Estimates, from a fitted model

For each compound: ML-estimated band gap [eV]; ML-estimated high-frequency dielectric constant
Ca$_2$SmNbPdSe$_7$: 0.9 9.0
Cd3BN3: 1.6 5.9
Li2CuSe2S6: 1.7 5.8
Br6Hg0.4Pb3.6Se: 2.5 6.3
Ce$_{0.51}$Ga$_{0.49}$P: 1.0 11.3
CuSnFeS4: 0.74 11.1
NaInS$_{0.84}$Se$_{1.16}$: 2.5 5.9
MgHo$_{1.92}$Er$_{0.08}$Se$_4$: 2.5 5.6
Te$_{0.02}$OsS$_{1.98}$: 2.0 13.9
SrYb$_{1.88}$Er$_{0.12}$O$_4$: 4.4 3.80
Y$_3$FeGaS$_7$: 1.5 6.1
Sr$_3$Sc$_2$Fe$_2$P$_2$O$_5$: 0.67 8.0
Bi1 H1 O6 Ti2: 3.1 5.4
Sr3AsN: 1.2 7.5
LaZnP$_{0.9}$V$_{0.1}$O: 1.1 8.5
RbVNa$_2$O$_4$: 3.8 2.81
AgAs$_5$S$_8$: 1.8 8.6
MnH4C3SeN3O: 3.6 3.24
CsF$_3$: 3.7 2.33
Ag$_{0.85}$Cu$_{0.15}$CFNBr$_{0.04}$: 3.7 2.86
SrHo$_2$S$_5$: 2.6 5.8
KTl$_{0.5}$Bi$_2$Cu$_{0.5}$S$_4$: 0.78 9.8
GeO5RbTa: 4.2 3.42
CuFe(CN)$_4$: 3.2 3.56